Estimated by a model fitted to DFT

Compound & Functional & Remark & Interfacial work of separation [J/m2] \\
\hline
Zr(0001) coating on ζ-Fe2N-structured W₂C(111) & ML-predicted r2SCAN+rVV10 & this method has passed no lab check, and failed one on pairs that react & 4.35 \\
cubic VN(100)/L12 NbIr₃(100) & ML-predicted r2SCAN+rVV10 & - & 3.22 \\